Estimated by a model fitted to DFT

With surrogate r²SCAN, we obtain for Ag diffusing interstitially in polar orthorhombic hafnium oxide (q = -1) a migration barrier of 1.21 eV.
Calculations on Al-vacancy-assisted migration of Al-site K in θ-alumina (q = -5) with surrogate r²SCAN yield a migration barrier of 2.88 eV.
Calculations on Cl on C's site next to O on Si's site in 4H-SiC (space group P63mc) with ML-estimated HSE06 yield a binding energy (energy cost of separating the pair) for (Cl_C-O_Si) (q = +1) formed from Cl_C (q = +1) + O_Si (q = 0) of 4.27 eV.
With surrogate HSE06, we obtain for the Zn_Al-C_N associate in aluminum nitride a binding energy (energy cost of separating the pair) for (C_N-Zn_Al) (q = 0) formed from C_N (q = 0) + Zn_Al (q = 0) of 1.06 eV.
Calculations on the Na_Ga-Ge_Ga associate in gallium nitride with ML-predicted HSE06 yield a binding energy (energy cost of separating the pair) for (Ge_Ga-Na_Ga) (q = -1) formed from Ge_Ga (q = +1) + Na_Ga (q = -2) of 1.02 eV.